Machine-learning estimates for materials that may not exist:

Q: What does ML-r²SCAN with HSE06's shift give for amorphous As57Ga20Sn23 (remark: a learned potential made the glass; this method failed a lab check)?
A: The predicted band gap energy by the Tauc method is 0.61 eV.

Q: What does ML-r²SCAN with HSE06's shift give for amorphous Ta68W32 oxide (remark: a learned potential made the glass; this method failed a lab check)?
A: The predicted band gap energy by the Tauc method is 4.17 eV.

Task: estimate the ML-r²SCAN with HSE06's shift result for amorphous B0.64Ga0.23Al0.13O1.5 (remark: a learned potential made the glass; this method failed a lab check).
Answer: predicted band gap energy by the Tauc method 5.80 eV

Q: What does ML-r²SCAN with HSE06's shift give for amorphous Al42Ta39Mg16Si3 oxide (remark: a learned potential made the glass; this method failed a lab check)?
A: The predicted band gap energy by the Tauc method is 4.99 eV.

Q: What does ML-r²SCAN with HSE06's shift give for amorphous SiHfAlBOxNy (Si:Hf:Al:B = 52:27:16:5, O:N = 56:44) (remark: a learned potential made the glass; this method failed a lab check)?
A: The predicted band gap energy by the Tauc method is 4.20 eV.

Q: What does ML-r²SCAN with HSE06's shift give for amorphous AlHfZrOxNy (Al:Hf:Zr = 40:37:23, O:N = 85:15) (remark: a learned potential made the glass; this method failed a lab check)?
A: The predicted band gap energy by the Tauc method is 4.19 eV.

Q: What does ML-r²SCAN with HSE06's shift give for amorphous B15Ge22S63 (remark: a learned potential made the glass; this method failed a lab check)?
A: The predicted band gap energy by the Tauc method is 2.43 eV.

Task: estimate the ML-r²SCAN with HSE06's shift result for amorphous SiAlTeOxNy (Si:Al:Te = 82:11:7, O:N = 57:43) (remark: a learned potential made the glass; this method failed a lab check).
Answer: predicted band gap energy by the Tauc method 4.47 eV